Within ML-r²SCAN+rVV10, Ni5VTe12 (space group #12) is found to have a SOC-corrected cohesive energy of 3.35 eV per atom. Pd8RuPt8Rh (space group #47) was studied in ML-r²SCAN, where its real part of the dielectric function at 633 nm equals -25.3.